Estimated by a model fitted to DFT

According to ML-predicted r²SCAN+rVV10, NbSe2(0001) deposited on FeAs2(001) (remark: this method failed a lab check: work of separation) has a work of separation (WoS) of 1.24 J m-2.

According to ML-predicted r²SCAN+rVV10, BaPd(010) deposited on Ta5B6(010) has a work of separation (WoS) of 1.95 J m-2.

According to ML-predicted r²SCAN+rVV10, Fm-3m Yb(100) on Im-3m Mo(100) has a work of separation (WoS) of 2.38 J m-2.

According to ML-predicted r²SCAN+rVV10, Nb5Si3(101) deposited on IrF3(01-12) (remark: this method failed a lab check: work of separation) has a work of separation (WoS) of 3.4 J m-2.

At the ML-predicted r²SCAN+rVV10 level, Pt2Si3(0001) deposited on hexagonal BN(0001) (remark: this method failed a lab check: work of separation) shows a work of separation (WoS) of 0.47 J m-2.

At the ML-predicted r²SCAN+rVV10 level, Im-3m Ta(100) on Pnma Ca2Si(100) (remark: this method failed a lab check: work of separation) shows a work of separation (WoS) of 1.81 J m-2.

At the ML-predicted r²SCAN+rVV10 level, YN(100) deposited on Na2PtO2(011) shows a work of separation (WoS) of 0.48 J m-2.

At the ML-predicted r²SCAN+rVV10 level, I4/mcm Ta2Ni(211) on R-3m YOF(0001) (remark: this method failed a lab check: work of separation) shows a work of separation (WoS) of 0.9 J m-2.